These calculated values have been blurred a little, so none is exact

When Ti substituting for In beside Hf on the In site in bixbyite In2O3 is calculated with approximate HSE06, the Fermi-level-dependent binding energy at mid-gap is -0.56 eV.
When N on O's site next to Si on Ge's site in rutile GeO2 is calculated with approximate HSE06 (remark: N_O–Si_Ge(+5) may not be converged; N_O(+5) can rearrange into a lower defect; N_O(+5) may not be converged; the host may rearrange around N_O(+5)), the binding energy for N_O(+5) + Si_Ge(0) → N_O–Si_Ge(+5) is 1.57 eV.
We ran approximate HSE06 on N on the O sublattice paired with the Li-on-Zn substitution at nearest-neighbour distance in InGaZnO4 [P2/m] (an ordered alloy) and found that its binding energy of the complex formed via Li_Zn(-1) + N_O(0) → Li_Zn–N_O(-1) is -0.09 eV.
When C occupying one Ga site in the first coordination shell of an empty Ga lattice site in wurtzite GaN [P63mc] is calculated with approximate HSE06, the fixed-charge binding energy for C_Ga(+1) + v_Ga(-3) → C_Ga–v_Ga(-2) is 2.53 eV.
When a nearest-neighbor pair of a Zn_Al substitution and magnesium replacing an aluminum atom in α-Al2O3 is calculated with approximate HSE06, the complex binding energy with E_F at mid-gap is -0.36 eV.
We ran approximate HSE06 on B on Al's site next to Be on Al's site in wurtzite AlN [P63mc] (remark: the host may rearrange around B_Al–Be_Al(+1)) and found that its binding energy (positive if they attract) (Fermi level at the valence band's top) is 0.44 eV.
When a complex of Sr at a Zr site and substitutional Ti on the Zr sublattice in monoclinic ZrO2 is calculated with approximate HSE06, the pair binding energy for a Fermi level at mid-gap is 0.34 eV.
When the Mg_Si-Cu_i pair in α-quartz SiO2 [P3221] is calculated with approximate HSE06 (remark: Mg_Si–Cu_i(0) can rearrange into a lower defect; Mg_Si–Cu_i can rearrange into a lower defect), the binding energy (positive if they attract) (Fermi level at mid-gap) is 3.33 eV.
We ran approximate HSE06 on W occupying one Hf site adjacent to Si on the Hf sublattice in Hf0.5Zr0.5O2 in hafnia's polar orthorhombic form, with Hf and Zr in alternate (001) planes and found that its binding energy (positive if they attract) (between neutral defects) is 0.3 eV.
We ran approximate HSE06 on a nearest-neighbor pair of a Zn_Ga substitution and an In_Ga substitution in beta-Ga2O3 and found that its binding energy (positive if they attract) (Fermi level at the host's own trapped hole's level) is -0.09 eV.
When B in place of one Ge atom next to a Ga_Si substitution in zinc-blende SiGe [F-43m] (an ordered alloy) is calculated with approximate HSE06, the pair binding energy for a Fermi level at the valence band's top is -0.38 eV.
When the Sn-on-Si substitution and an interstitial H atom side by side in silicon is calculated with approximate HSE06, the binding energy (Fermi level at mid-gap) is 0.12 eV.
We ran approximate HSE06 on Ti on the Hf sublattice and the Si vacancy on neighbouring sites in hafnon (HfSiO4) (remark: the host may rearrange around Ti_Hf–v_Si(-5); Ti_Hf–v_Si(-5) may not be converged; Ti_Hf–v_Si can rearrange into a lower defect; v_Si(-4) may not be converged; v_Si can rearrange into a lower defect) and found that its binding energy of the complex formed via Ti_Hf(-1) + v_Si(-4) → Ti_Hf–v_Si(-5) is -0.49 eV.
When the Hf_Y-Zr_Y pair in cubic Y2O3 [Ia-3] is calculated with approximate HSE06, the complex binding energy for total charge -1 is -0.18 eV.
When Ti on Hf's site next to Zr on Hf's site in HfO2 [Pca21] is calculated with approximate HSE06, the binding energy (positive if they attract) (Ti_Hf(+1) + Zr_Hf(0) → Ti_Hf–Zr_Hf(+1)) is -0.33 eV.
We ran approximate HSE06 on the V_Si-F_i pair in 4H-SiC (remark: v_Si–F_i can rearrange into a lower defect; v_Si can rearrange into a lower defect) and found that its binding energy (positive if they attract) (v_Si(-1) + F_i(+1) → v_Si–F_i(0)) is 4.5 eV.
When Zn replacing an In atom paired with a V_In vacancy in zinc-blende InP is calculated with approximate HSE06 (remark: Zn_In–v_In(0) can rearrange into a lower defect; the host may rearrange around Zn_In–v_In(0); Zn_In–v_In can rearrange into a lower defect; v_In(0) can rearrange into a lower defect; the host may rearrange around v_In(0); v_In can rearrange into a lower defect), the neutral complex dissociation energy is 2.15 eV.
When B on C's site next to Ge on C's site in diamond is calculated with approximate HSE06, the binding energy (positive if they attract) (B_C(-1) + Ge_C(0) + h⁺ → B_C–Ge_C(0)) is 0.98 eV.